Estimated by a model fitted to DFT

According to estimated HSE06, molybdenum replacing an aluminum atom paired with niobium in place of one aluminum atom in θ-Al2O3 (remark: shallow levels aren't counted) has an energy of the +3/+2 transition above the valence band top of 2.58 eV.
At the estimated HSE06 level, an interstitial C atom and P occupying one Si site side by side in diamond cubic Si in Fd-3m (remark: shallow levels aren't counted) shows a thermodynamic charge transition level (+1/0) from the valence band of 0.57 eV.
At the ML-predicted HSE06 level, the Fe_Hf-Li_i pair in ferroelectric orthorhombic HfO2 (remark: shallow levels aren't counted) shows a transition level for +1/0 relative to the VBM of 1.11 eV.